Compound	Symmetry	Theory	Hole mass [m_e]
Sc3VO7	C2221	ML-r²SCAN	1.81
AlGaTe2	P63mc	ML-r²SCAN+rVV10	0.35
Al2GaK9P6	Ibam	ML-r²SCAN+rVV10	2.66
NiSiB2O6	C2/c	ML-r²SCAN	5.4
Ni(OH)F	R3m	ML-r²SCAN+U+rVV10	3.18
ZnP2H4F16	P-1	ML-r²SCAN+rVV10	16.5
Bi2OSr4	P21/c	ML-r²SCAN+rVV10	0.49
Br2HgPd	Pnc2	ML-r²SCAN+rVV10	1.06